Estimated by a model fitted to DFT

crystal, method, remark, ideal work of separation [J m⁻²]
CuAu(101)/tungsten monoboride (110), surrogate r²SCAN+rVV10, "this method has passed no lab check, and failed one on pairs that react", 2.7
P63/mmc Ta2AlC(0001) on I4/mcm Ni2B(110), surrogate r²SCAN+rVV10, -, 5.4
tetragonal MnIr(112) on top of B2 SmRh(100), surrogate r²SCAN+rVV10, -, 4.2
inverse perovskite Ti₃InN(110) on top of hexagonal strontium(101̄0), surrogate r²SCAN+rVV10, -, 1.9